Machine-learning estimates, not calculations

crystal  theory  remark  work of separation [J/m²]
orthorhombic BaBr2 (100)/orthorhombic Cs2P3 (001)  surrogate r2SCAN+rVV10  -  0.25
cubic PtAl (110)/cubic NbC (100)  surrogate r2SCAN+rVV10  -  2.08
cubic Si (111)/scheelite-type CaZnF4 (101)  surrogate r2SCAN+rVV10  -  1.66
tetragonal Ta2Ni (211)/L12 Ni3Si (110)  surrogate r2SCAN+rVV10  -  5.29
Cmc21 SrBi2Ta2O9(100) on P63/mmc MoS2(0001)  surrogate r2SCAN+rVV10  -  0.3
Pb(001) on C-ended WC(0001) (tungsten carbide structure)  surrogate r2SCAN+rVV10  this method has passed no lab check, and failed one on pairs that react  2.15
α-Li3N (10-10)/cubic CdF2 (110)  surrogate r2SCAN+rVV10  -  1.97
P63/mmc Mo2GaC(0001) on R-3m PtTe(0001)  surrogate r2SCAN+rVV10  -  2.53
cubic ZnS (100)/tetragonal PrSF (001)  surrogate r2SCAN+rVV10  -  0.95
rhombohedral Ni3S2 (10-11)/trigonal Ta2C (0001)  surrogate r2SCAN+rVV10  -  3.7
orthorhombic Pt3Ge2 (101)/trigonal CaI2 (0001)  surrogate r2SCAN+rVV10  this method failed a lab check: work of separation  0.33
cubic RuAl (100)/B2 HoMg (110)  surrogate r2SCAN+rVV10  -  4.3
P63/mmc Pt2B(0001) on Fd-3m Si(100)  surrogate r2SCAN+rVV10  this method failed a lab check: work of separation  3.42
hexagonal Ta5N6 (0001)/413 MAX phase AlTi4N3 (0001)  surrogate r2SCAN+rVV10  -  2.85
pyrite-type PdSb2 (100)/cubic TbNiSb (100)  surrogate r2SCAN+rVV10  this method failed a lab check: work of separation  1.81
monoclinic V2O5 (001)/cubic Cs2GeF6 (111)  surrogate r2SCAN+rVV10  -  0.14